Approximate values from a learned model for known or invented materials (not calculations)

tetragonal Y2Ir9Au (space group P4/mmm) / ML-r²SCAN / ρλ along the most favorable axis 8.7 ×10⁻¹⁶ Ω m²
tetragonal Zr5Zn3 (space group I4/mcm) / ML-r²SCAN / imaginary dielectric function ε_2 (interband only) at 1 eV 43.4
cubic InAl3As4 (space group P-43m), carbon dopant on an arsenic site, in the growth environment that most promotes this defect / ML-r²SCAN with HSE06 band edges (remark: further charges may be stable) / defect formation energy at the valence band maximum (q = 0) 2.40 eV
orthorhombic strontium thioaluminate (space group Fddd), fluorine dopant on a sulfur site, in the growth environment that most promotes this defect / ML-r²SCAN with HSE06 band edges (remark: further charges may be stable) / defect formation energy at the valence band maximum (q = -1) 5.48 eV
tetragonal Sm3Mg3MnSi5W2 (space group P4/mmm) / ML-r²SCAN (remark: 4f moments left out) / slope of ln(magnetic moment) vs. ln(volume) 1.13
rhombohedral SrAl2Sb2O7 (space group R32) / ML-r²SCAN / ρ_calc 4.19 g/cm³
orthorhombic thallium tetrafluoroborate (space group Pnma), fluorine vacancy / ML-HSE (remark: further charges may be stable) / charge-state transition level (0/1+) under the CBM 2.15 eV
Li(110) on ZnTiO3(0001) (ilmenite structure) / ML-r²SCAN+rVV10 / separation between the metal and substrate slabs 1.14 Å
tetragonal Sr6Ta6In3As3N7 (space group P4/mmm) / ML-r²SCAN+rVV10 / ratio of absorption cross-section to particle volume for a small sphere suspended in water at wavelengths of 700 to 1350 nm 6.24 μm²/μm³
tetragonal V4Rh5Cu (space group P4/mmm) / ML-r²SCAN / elastic anisotropy (universal index) 0.66
triclinic C12Ag10CoN4O6Fe2 (space group P-1) / ML-r²SCAN+rVV10 / predicted volume deformation potential of the band gap a_V 0.70 eV
tetragonal Ca2La3YAl3Au (space group I-4m2) / ML-r²SCAN / imaginary part of the dielectric constant at a wavelength of 633 nm 20.7
cubic LaCd (space group Pm-3m) / ML-r²SCAN / solar absorptance α_s (opaque) 40.3 %
rhombohedral CuScS2 (space group R3m) / ML-r²SCAN+rVV10 / elastic anisotropy (universal index) 0.48
monoclinic niobium trisulfide (space group P21/c), bromine dopant on a sulfur site, in the growth environment that most promotes this defect / ML-r²SCAN+rVV10 with HSE06 band edges (remark: further charges may be stable) / defect formation energy at the valence band maximum (q = +1) 1.25 eV
CuAu(101) on YVO4(100) (zircon type) / ML-r²SCAN+rVV10 / separation between the metal and substrate slabs 2.08 Å
monoclinic Sr3LiMn2B3O10 (space group C2/m) / ML-r²SCAN / maximum local moment m_max 4.1 μB
orthorhombic Nd6Ir5 (space group Cmmm) / ML-r²SCAN (remark: 4f moments left out) / E(lowest non-FM order) − E(FM) 0 meV per magnetic atom
tetragonal Ac2AsHTe (space group I-4m2) / ML-r²SCAN / predicted direct gap E_g,dir with spin-orbit coupling included 1.21 eV
tetragonal LaAg2GeSi (space group I4mm) / ML-r²SCAN / elastic anisotropy (universal index) 0.165
orthorhombic Rb3PdO2 (space group Pnnm) / ML-r²SCAN+rVV10 shifted to the HSE06 gap / birefringence in the long-wavelength limit 0.094
tetragonal SrCoSi (space group P4/nmm) / ML-r²SCAN+rVV10 / elastic constant C12 25 GPa
triclinic Sr2LaCu2TaO8 (space group P-1) / ML-r²SCAN+U / E(lowest non-FM order) − E(FM) -89 meV per magnetic atom
Co19Ge12 (space group C2) / ML-r²SCAN / largest intraband plasma frequency 2.20 eV
monoclinic TaTeCl3 (space group C2/c) / ML-r²SCAN+rVV10 / elastic constant C33 55 GPa
orthorhombic Mg3Al (space group Pnma) / ML-r²SCAN / ν 0.285
CsNbTeO6 (space group P4122) / ML-r²SCAN / hydrostatic piezoelectric strain coefficient (magnitude) 0.03 pC/N
monoclinic Zn2GaS3 (space group Cc) / ML-r²SCAN / elastic anisotropy (universal index) 0.81
monoclinic AlGa3Ag3IrPd2 (space group Pm) / ML-r²SCAN / electronic DOS g(E_F) 0.278 per eV per atom
Sr(BF4)2 (space group P-3m1) / ML-r²SCAN+rVV10 / in-plane (ab) hole effective mass 10.9 m0
hexagonal LaCoTl (space group P63/mmc) / ML-r²SCAN / slope of ln(magnetic moment) vs. ln(volume) 0.81
orthorhombic Sr3CeAgW3SeN10 (space group P212121) / ML-r²SCAN / predicted volume deformation potential of the band gap a_V -0.05 eV